# Properties predicted by machine learning for real and hypothetical materials

O18 Sc7 Ta3 (No. 12) / ML-r2SCAN+SOC / valence-band spin-splitting coefficient α: 0.0000 eV Å
Ca1 Ce1 O3 (No. 74) / ML-r2SCAN+SOC / valence-band spin-splitting coefficient α: 0.0000 eV Å
CsCl-type potassium fluoride / ML-r2SCAN+SOC / valence-band spin-splitting coefficient α: 0.0000 eV Å
Ca1 Nb2 S4 (No. 57) / ML-r2SCAN+SOC / valence-band spin-splitting coefficient α: 0.0000 eV Å
Al1 Ca1 S4 Tl1 (No. 63) / ML-r2SCAN+SOC / valence-band spin-splitting coefficient α: 0.0000 eV Å
C12H12N2O2S (P-1) / ML-r2SCAN+SOC / valence-band spin-splitting coefficient α: 0.0000 eV Å
Cs1 F4 K1 Mg1 (No. 63) / ML-r2SCAN+SOC / valence-band spin-splitting coefficient α: 0.0000 eV Å
Be1 Cl2 H12 N4 (No. 33) / ML-r2SCAN+SOC / valence-band spin-splitting coefficient α: 0.0553 eV Å